Surrogate-model predictions (not simulated directly)

[ML-r2SCAN+rVV10] trigonal SrBe2P2 [P-3m1]: c-axis hole effective mass = 1.03 m_e
[ML-r²SCAN] trigonal MgPdUO6 [P312]: c-axis hole effective mass = 2.42 m_e
[ML-r²SCAN] hexagonal RbSm3SiS7 [P63]: c-axis hole effective mass = 3.6 m_e
[ML-r²SCAN] triclinic Ba2NbSbP2O12 [P1]: c-axis hole effective mass = 7.0 m_e
[ML-r²SCAN] rhombohedral CaY2SnO6 [R3]: c-axis hole effective mass = 5.5 m_e
[ML-r2SCAN+rVV10] KNaCeSe3 [Cmcm]: c-axis hole effective mass = 3.1 m_e
[ML-r2SCAN+rVV10] trigonal BaAgScCl6 [P-31c]: c-axis hole effective mass = 12.8 m_e
[ML-r²SCAN] orthorhombic CsSnCO4 [Pna21]: c-axis hole effective mass = 3.8 m_e
[ML-r²SCAN] orthorhombic K4FeTe3 [Pnma]: c-axis hole effective mass = 14.2 m_e
[ML-r²SCAN] BO(OH) [Pmn21]: c-axis hole effective mass = 3.1 m_e
[ML-r2SCAN+rVV10] orthorhombic PtMgSeS3 [Pmn21]: c-axis hole effective mass = 1.18 m_e
[ML-r²SCAN] orthorhombic GdAl3O6 [Ibam]: c-axis hole effective mass = 1.93 m_e